Compound & Space group & Case & Method & Remark & Result \\
\hline
In4Ag4Te6SeS & C2 & Sn on In's site, in the growth that favours it most & ML-r²SCAN+rVV10 with HSE06 band edges & further charges may be stable & formation energy ΔEf with the Fermi level at the center of the bandgap 0.45 eV \\
trigonal ordered Zn0.5Cd0.5S & #156 & - & ML-DFT-HSE06 & - & high-frequency dielectric constant 5.16 \\
amorphous Ta90Y10 oxide & - & - & an ML model of a learned potential & - & dens. 6.09 g/cm³ \\
CoAl(110) on top of Zr-terminated orthorhombic perovskite-type SrZrO3(101) & - & - & ML-r²SCAN+rVV10 with HSE06 band edges & - & n-type Schottky barrier 2.04 eV \\